ML estimates for materials that may not exist (not first-principles results)

triclinic BNi11O17V2Zn (space group #2) was studied in ML-r2SCAN+U, where its mh equals 10.4 m₀. Within ML-r2SCAN meta-GGA, NaSbF6 (space group R-3) is found to have a mh of 24.1 m₀. Within ML-r2SCAN meta-GGA, monoclinic Ca3H8KNa (space group #15) is found to have a mh of 3.17 m₀. Within ML-r2SCAN meta-GGA, orthorhombic S5Tb2Zr (space group #62) is found to have a mh of 0.68 m₀. Within ML-r2SCAN meta-GGA, hexagonal AlN3Sc2 (space group #194) is found to have a mh of 0.63 m₀. monoclinic Al5As10Br8Ga5H10I2 (space group #15) was studied in ML-r2SCAN+rVV10, where its mh equals 1.33 m₀. tetragonal AtLaNiO6 (space group #102) was studied in ML-r2SCAN+U, where its mh equals 7.2 m₀. Within ML-r2SCAN+rVV10, monoclinic Bi2F7 (space group #11) is found to have a mh of 4.5 m₀. hexagonal Ba3N2Sb2Sr3 (space group #194) was studied in ML-r2SCAN+rVV10, where its mh equals 0.35 m₀. Within ML-r2SCAN+rVV10, orthorhombic GeNiS3 (space group #36) is found to have a mh of 1.54 m₀. SrBe4O5 (space group P4/mmm) was studied in ML-r2SCAN meta-GGA, where its mh equals 1.54 m₀. Within ML-r2SCAN+rVV10, tetragonal As4Ca10Ga4SnTe11 (space group #82) is found to have a mh of 0.91 m₀. CrPS (space group P21/c) was studied in ML-r2SCAN meta-GGA, where its mh equals 0.75 m₀. Within ML-r2SCAN+rVV10, triclinic C18H12CuN6S4 (space group #2) is found to have a mh of 9.5 m₀. triclinic Br9Cl3K3NaRh (space group #2) was studied in ML-r2SCAN+rVV10, where its mh equals 3.9 m₀. monoclinic Cu2HfSe3 (space group #11) was studied in ML-r2SCAN+rVV10, where its mh equals 0.78 m₀. orthorhombic F12GeS2 (space group #58) was studied in ML-r2SCAN meta-GGA, where its mh equals 11.8 m₀. monoclinic Br2CdO2Sn2 (space group #12) was studied in ML-r2SCAN+rVV10, where its mh equals 1.20 m₀. Within ML-r2SCAN+rVV10, orthorhombic H4N6OPr2 (space group #34) is found to have a mh of 2.97 m₀. Within ML-r2SCAN+rVV10, monoclinic C10H2I2O2S2 (space group #14) is found to have a mh of 3.3 m₀. monoclinic Ag5K3Na2P5Rb5 (space group #11) was studied in ML-r2SCAN+rVV10, where its mh equals 3.21 m₀. Within ML-r2SCAN+rVV10, monoclinic Al2CsO9TaY2 (space group #11) is found to have a mh of 4.4 m₀. Cs3Rb2SnAs3 (space group Pnma) was studied in ML-r2SCAN+rVV10, where its mh equals 2.57 m₀. LaHfTaO6 (space group P21/m) was studied in ML-r2SCAN+rVV10, without spin-orbit coupling, averaged at 300 K, over all directions, where its average effective mass of holes equals 2.64 m₀.